Predictions of a model fitted to DFT for real and hypothetical materials

## Mg2Zr2Ag3TeSF13 in #9
ML-DFT-r2SCAN results
C11: 85 GPa